Estimates for ideal, clean interfaces

Compound & Functional & Remark & Result \\
\hline
Ti3Se4(10-10) (P6_3/m)/TiS3(10-1) (P2_1/m) junction & surrogate r2SCAN+rVV10 & this method failed a lab check: work of separation & work of separation (WoS) 2 J m⁻² \\
TaGe2(10-10) (P6_222)/TlBr(110) (Pm-3m) junction & surrogate r2SCAN+rVV10 & this method failed a lab check: work of separation & work of separation (WoS) 1.1 J m⁻² \\
Ti9Se2(010) (Pbam)/BeSiN2(010) (Pna2_1) junction & surrogate r2SCAN+rVV10 & this method failed a lab check: work of separation & work of separation (WoS) 2.4 J m⁻² \\
Nb3Pt(100) (Pm-3n)/MgIn2S4(100) (Fd-3m) junction & surrogate r2SCAN+rVV10 & this method failed a lab check: work of separation & work of separation (WoS) 3.1 J m⁻² \\
Nb(110) (Im-3m)/BaSnO3(110) (Pm-3m) junction & surrogate r2SCAN+rVV10 & this method failed a lab check: work of separation & work of separation (WoS) 3.4 J m⁻² \\
Ima2 Ba2In2O5(100) on Fm-3m PbS(110) & surrogate r2SCAN+rVV10 & - & work of separation (WoS) 1.9 J m⁻² \\
Sc3InN(110) (Pm-3m)/SnO2(110) (P4_2/mnm) junction & surrogate r2SCAN+rVV10 & this method failed a lab check: work of separation & work of separation (WoS) 2.8 J m⁻² \\
Pt(001)/OsO2(101) stack & surrogate r2SCAN+rVV10 & this method has passed no lab check, and failed one on pairs that react & interfacial cleavage energy 2.4 J m⁻² \\
Rh2P(110) (Fm-3m)/ZrRh3(111) (Pm-3m) junction & surrogate r2SCAN+rVV10 & - & work of separation (WoS) 3.8 J m⁻² \\
P63/mmc Sr(10-11) on Im-3m Li(111) & surrogate r2SCAN+rVV10 & - & work of separation (WoS) 0.8 J m⁻² \\
Ni2B(101) (I4/mcm)/CsPbBr3(010) (Pnma) junction & surrogate r2SCAN+rVV10 & this method failed a lab check: work of separation & work of separation (WoS) 1.2 J m⁻² \\
P212121 BaGeO3(001) on Pmn21 Te2SO7(110) & surrogate r2SCAN+rVV10 & - & work of separation (WoS) 0.8 J m⁻² \\
Al3Sc(111)/ThO2(111) stack & surrogate r2SCAN+rVV10 & this method failed a lab check: a work of adhesion's change between two substrates & interfacial cleavage energy 0.9 J m⁻² \\
NbP(103) (I4_1md)/CaPdF6(10-11) (R-3) junction & surrogate r2SCAN+rVV10 & this method failed a lab check: work of separation & work of separation (WoS) 2.1 J m⁻² \\
TbHg(100) (Pm-3m)/GaSb(110) (F-43m) junction & surrogate r2SCAN+rVV10 & this method failed a lab check: work of separation & work of separation (WoS) 2.2 J m⁻² \\
MoTe2(001) (P2_1/m)/TaC(100) (Fm-3m) junction & surrogate r2SCAN+rVV10 & - & work of separation (WoS) 1 J m⁻² \\